Machine-learning estimates for possibly hypothetical materials:

When monoclinic LaTlBr4 [C2/m] is calculated with ML-r2SCAN+rVV10, the me* is 2.64 m0.

We ran ML-r2SCAN+rVV10 on tetragonal SnTlCs2Cl5 [P4/mmm] and found that its me* is 0.36 m0.